Ce4NiSb displays an ML-estimated Debye temperature of 140 K.